Crystal & Theory & Remark & Valence band offset (first layer relative to the second layer) [eV] \\
\hline
Al0.0625Ga0.9375As0.0625Sb0.9375/AlAs1−xSbx (x = 0.8125) heterojunction grown on GaSb(001) & ML-HSE06 + spin-orbit coupling & this method failed a lab check & 0.49 \\
In0.25Al0.5625Ga0.1875N/HgO heterojunction grown on GaN(0001) & ML-HSE06 + spin-orbit coupling & this method failed a lab check & -0.56 \\
GaAs0.8125P0.1875/Ge on AlP(001) & ML-HSE06 + spin-orbit coupling & this method failed a lab check & -0.75 \\
In0.125Ga0.875As0.125P0.875/GaSb heterojunction grown on AlSb(001) & ML-HSE06 + spin-orbit coupling & this method failed a lab check & -0.38 \\
Al0.75Ga0.25As0.375Sb0.625/CdS heterojunction grown on In0.375Al0.625As(001) & ML-HSE06 + spin-orbit coupling & this method failed a lab check & 1.75 \\
AlP1−xSbx (x = 0.9375)/InxGa1−xP (x = 0.9375) heterojunction grown on InP(001) & ML-HSE06 + spin-orbit coupling & this method failed a lab check & 0.83 \\
GaP/In0.4375Al0.5625As0.5P0.5 heterojunction grown on GaP(110) & ML-HSE06 + spin-orbit coupling & this method failed a lab check & -0.33 \\
Ge1−xSnx (x = 0.125)/Si1−xGex (x = 0.5) heterojunction grown on Ge(001) & ML-HSE06 + spin-orbit coupling & this method failed a lab check & 0.55 \\
InxGa1−xAs (x = 0.25)/InxGa1−xAs (x = 0.75) heterojunction grown on GaSb(110) & ML-HSE06 + spin-orbit coupling & this method failed a lab check & 0.15 \\
ZnTe/In0.5Al0.375Ga0.125As heterojunction grown on In0.625Al0.375As(001) & ML-HSE06 + spin-orbit coupling & this method failed a lab check & 0.22 \\
In0.5Ga0.5As0.6875Sb0.3125/In0.1875Ga0.8125As0.1875Sb0.8125 heterojunction grown on InP(001) & ML-HSE06 + spin-orbit coupling & this method failed a lab check & -0.37 \\
In0.9375Ga0.0625As0.75P0.25/AlxGa1−xSb (x = 0.0625) heterojunction grown on GaSb(001) & ML-HSE06 + spin-orbit coupling & this method failed a lab check & -0.57 \\
In0.0625Al0.5Ga0.4375As/In0.625Al0.125Ga0.25As0.375P0.625 heterojunction grown on Al0.0625Ga0.9375As0.4375P0.5625(001) & ML-HSE06 + spin-orbit coupling & this method failed a lab check & -0.01 \\
In0.25Al0.0625Ga0.6875As/GaSb0.6875P0.3125 on Ge(110) & ML-HSE06 + spin-orbit coupling & this method failed a lab check & -0.60 \\
AlAs0.625Sb0.375/AlP on GaP0.5Sb0.5(001) & ML-HSE06 + spin-orbit coupling & this method failed a lab check & 0.79 \\
Hg0.3125Zn0.375Cd0.3125Se/AlxGa1−xSb (x = 0.125) heterojunction grown on MgSe0.3125Te0.6875(001) & ML-HSE06 + spin-orbit coupling & this method failed a lab check & -0.93 \\